Estimated by a model fitted to DFT

Si2N2O [Cmc21], interstitial Ba atom with charge +2, orthorhombic by ML-estimated r2SCAN → diffusion barrier 1.36 eV
SiC [P63mc], migration of interstitial Cu, 4H, charge +2 by ML-predicted HSE06 → long-range migration barrier 1.77 eV
Sc2O3 [Ia-3], Cu migration by the interstitial mechanism, bixbyite, charge +1 by ML-HSE06 → migration energy 0.7 eV
HfO2, C in interstitial configuration in the +2 charge state, monoclinic by estimated r2SCAN → migration barrier 1.35 eV
Al2O3, Zn interstitial [0], corundum by ML-predicted r2SCAN → migration energy 1.46 eV
BeO, +6 state of interstitial W, wurtzite by surrogate r2SCAN → diffusion barrier 3.29 eV
ZrO2 [P21/c], W migration by the interstitial mechanism, monoclinic, charge 0 by estimated r2SCAN → hopping barrier for long-range diffusion 2.75 eV
TiO2 [I41/amd], +2 state of Zr(i), anatase by ML-predicted r2SCAN → activation energy for migration 1.26 eV
zinc-blende GaP, C_P with a neighbouring V_P [0] by ML-estimated r2SCAN → diffusion barrier 2.65 eV
Y2O3 [Ia-3], Sr_Y with a neighbouring V_Y, q = -4, bixbyite by surrogate HSE06 → migration barrier 2.61 eV
CaF2 [Fm-3m], migration of interstitial Pd, fluorite-type, charge 0 by surrogate HSE06 → diffusion barrier 0.78 eV
Rh, Ga_Rh–V_Rh pair, fcc by estimated r2SCAN → hopping barrier for long-range diffusion 1.74 eV
La2O3 [P-3m1], migration of interstitial As, hexagonal, charge +5 by surrogate r2SCAN → kinetic barrier to long-range diffusion 1.89 eV
GeO2 [P42/mnm], migration of interstitial Ga, rutile, charge +3 by ML-HSE06 → rate-limiting migration barrier 0.31 eV
YF3 [Pnma], Au migration by the interstitial mechanism, orthorhombic, charge +2 by estimated r2SCAN → energy barrier for diffusion (excluding formation) 1.69 eV
ZrSiO4 [I41/amd], +1 state of Pt on interstitial sites, zircon-type by surrogate r2SCAN → migration barrier 0.76 eV
In2O3 [Ia-3], C migration by the interstitial mechanism, bixbyite, charge -2 by ML-estimated r2SCAN → kinetic barrier to long-range diffusion 2.04 eV
CdTe, 0 state of vacancy-mediated Sn_Cd (V_Cd partner), zinc-blende by ML-estimated HSE06 → migration barrier 1.51 eV
ZnTe [F-43m], Fe in interstitial configuration in charge state +1, zinc-blende by ML-predicted r2SCAN → rate-limiting migration barrier 0.4 eV
Ga2O3 [C2/m], interstitial Ta atoms in charge state +4, β-phase by ML-r2SCAN → long-range migration barrier 1.46 eV
HfSiO4 [I41/amd], mobile interstitial Cu with charge 0, zircon-type by ML-predicted r2SCAN → migration barrier 0.17 eV
AlN, mobile interstitial B in the +1 charge state, wurtzite by ML-estimated r2SCAN → migration barrier 1.15 eV
C [Fd-3m], W migration by the interstitial mechanism, diamond-cubic, charge +2 by surrogate r2SCAN → migration enthalpy 3.17 eV
silicon, diffusing Ti interstitials with charge +2 by ML-HSE06 → migration enthalpy 1.49 eV